Estimates, from a fitted model

Columns: ML-estimated room-temperature thermal conductivity [W/(m K)]; ML-estimated melting point [kelvins]; ML-estimated bulk modulus [GPa]
Cd<sub>0.49</sub>Mn<sub>0.51</sub>Te: 2.05 1235 37.3
Tb3VO7: 1.41 2013 138
MgCu<sub>2</sub>N<sub>2</sub>: 12.4 1261 132
Si<sub>2.76</sub>Ge<sub>0.24</sub>N<sub>3.71</sub>O<sub>0.22</sub>: 21.7 2134 211
Ti<sub>2</sub>Mn<sub>3</sub>P<sub>2</sub>O<sub>10</sub>: 2.36 1467 107
YC0.7425Sn0.2475: 11.5 2041 94
Zr10CrBi5: 2.50 1785 99
In<sub>2.964</sub>Pb<sub>0.036</sub>Fe<sub>5</sub>O<sub>12</sub> [Ia-3d]: 7.2 1727 177
Sm<sub>3</sub>Y<sub>5</sub>O<sub>12</sub>: 4.96 2508 145
Ca4.87Nd0.13P3O12F: 2.03 1939 96
Zn<sub>3</sub>Al<sub>2</sub>Sn<sub>3</sub>O<sub>12</sub> [Ia-3d]: 4.47 1928 168
Na<sub>0.9</sub>Ag<sub>0.1</sub>InS<sub>2</sub> [Pna2<sub>1</sub>]: 1.22 1110 42.5
Hf<sub>0.7</sub>Ti<sub>0.3</sub>Se<sub>2</sub> [P-3m1]: 2.98 1502 37.3
Dy2Co12P7: 3.56 1629 183
TlPrS<sub>2</sub>: 1.19 1507 42.9
Li<sub>2</sub>TeSiO<sub>6</sub>: 4.19 1303 100
NaCeAl<sub>4</sub>Se<sub>8</sub>: 1.08 1359 34.9
SbRuGe: 6.3 1367 134
Ga<sub>2</sub>Se<sub>1.58</sub>S<sub>1.42</sub>: 1.92 1272 45.1
CaZn<sub>0.47</sub>Cd<sub>1.53</sub>Sb<sub>2</sub> [P-3m1]: 1.50 1128 46.2
Cu<sub>3</sub>TiS<sub>3.93</sub>Se<sub>0.07</sub>: 3.51 1312 52
Rb<sub>2</sub>GaAs<sub>4</sub>H<sub>3</sub>O<sub>14</sub>: 1.69 907 36.8
Ni<sub>2</sub>Ge<sub>3</sub>S<sub>3</sub>: 4.32 1046 89
Zr<sub>1.12</sub>Co<sub>0.049</sub>Sb<sub>0.9</sub>Ir<sub>0.931</sub>: 7.0 2073 159